A fitted model's guesses for real and hypothetical materials:

amorphous Y53Hf30Al17 oxide by ML-r²SCAN (remark: a learned potential made the glass) => DC dielectric constant 17.5
glassy Na-doped Al₂O₃ (22 cation % Na) by ML-r²SCAN (remark: a learned potential made the glass) => DC dielectric constant 7.8
glassy Si-doped ZnO (19 cation % Si) by ML-r²SCAN (remark: a learned potential made the glass) => DC dielectric constant 10.5
amorphous Al48Hf41Si5La6 oxide by ML-r²SCAN (remark: a learned potential made the glass) => DC dielectric constant 13.7
glassy (Si₀.₄₂Zr₀.₃₁Ge₀.₁₇Hf₀.₁)O₂ by ML-r²SCAN (remark: a learned potential made the glass) => DC dielectric constant 9.2
glassy Ta₁₂.₇Bi₇.₇Ti₇La₆O₆₆.₅ by ML-r²SCAN (remark: a learned potential made the glass) => DC dielectric constant 24.4
amorphous Ti72Sc28 oxynitride with 8% N by ML-r²SCAN (remark: a learned potential made the glass) => DC dielectric constant 29.2
amorphous Zn58Ge42 oxide by ML-r²SCAN (remark: a learned potential made the glass) => DC dielectric constant 10.8
glassy Ta₁₉Si₇.₁Sr₆.₁O₆₇.₈ by ML-r²SCAN (remark: a learned potential made the glass) => DC dielectric constant 13.3
glassy Si/Zn-doped La₂O₃ (10 cation % Si and 8 cation % Zn) by ML-r²SCAN (remark: a learned potential made the glass) => DC dielectric constant 24.0
glassy cadmium-nitrogen-tellurium (15 at.% Cd, 35 at.% N and 50 at.% Te) by ML-r²SCAN (remark: a learned potential made the glass) => DC dielectric constant 23.5
Si₀.₅₈Ta₀.₂₅Hf₀.₁₇O₂.₁₂₅ glass by ML-r²SCAN (remark: a learned potential made the glass) => DC dielectric constant 7.47
amorphous Al43La40Lu17 oxide by ML-r²SCAN (remark: a learned potential made the glass) => DC dielectric constant 16.2
amorphous Sb33Ge33Se34 by ML-r²SCAN (remark: a learned potential made the glass) => DC dielectric constant 27.3
amorphous Hf62Ge23Si15 oxynitride with 35% N by ML-r²SCAN (remark: a learned potential made the glass) => DC dielectric constant 16.7
amorphous Sc92P8 oxide by ML-r²SCAN (remark: a learned potential made the glass) => DC dielectric constant 18.3
amorphous Si64Ga23Cu13 oxynitride with 71% N by ML-r²SCAN (remark: a learned potential made the glass) => DC dielectric constant 9.6
glassy Sn₁₆Ga₉.₉P₅.₅Hf₂.₇O₆₅.₉ by ML-r²SCAN (remark: a learned potential made the glass) => DC dielectric constant 11.9
glassy La/Hf-doped CaO (13 cation % La and 9 cation % Hf) by ML-r²SCAN (remark: a learned potential made the glass) => DC dielectric constant 16.1
glassy Al₂₄.₇Zr₁₅.₁O₄₅.₇N₁₄.₄ by ML-r²SCAN (remark: a learned potential made the glass) => DC dielectric constant 15.5
glassy Ta₁₈.₈Al₇.₁In₄.₂Bi₂.₃O₆₇.₅ by ML-r²SCAN (remark: a learned potential made the glass) => DC dielectric constant 16.0
glassy hafnium-nitrogen (51 at.% Hf and 49 at.% N, density 2.738 g/cm³) by ML-r²SCAN (remark: a learned potential made the glass) => DC dielectric constant 15.3
glassy indium-germanium-sulfur (15 at.% In, 50 at.% Ge and 35 at.% S) by ML-r²SCAN (remark: a learned potential made the glass) => DC dielectric constant 25.5
glassy Si₂₃.₁Zr₇Mg₄.₉O₆₅ by ML-r²SCAN (remark: a learned potential made the glass) => DC dielectric constant 6.93